All values below are estimates from a machine-learned model of what the named method would give, not calculations or measurements. Some random noise has been added.

The ML-predicted HSE06 number for the defect-pair binding energy (all species neutral, positive for attraction) of SiGe, ordered as zinc blende (the real alloy is random) containing the B_i defect and one Sc atom in an interstitial position as nearest neighbours is 2.43 eV.
ML-predicted HSE06 puts the association energy (energy released on pairing, with all species neutral) for SiGe with the Ta_Ge substitutional defect sitting right next to Re at a site normally held by Si at 2.2 eV.
ML-predicted HSE06 | the Mo_i defect in the first coordination shell of Ta on a host lattice site in germanium | pairing energy (isolated neutral defects minus neutral pair, positive if bound) | 1.55 eV
In the ML-predicted HSE06 description of one H atom in place of a host Ge atom with Se occupying one Ge site as its nearest neighbour in Ge (Fd-3m), the association energy (energy released on pairing, with all species neutral) is 2.28 eV.
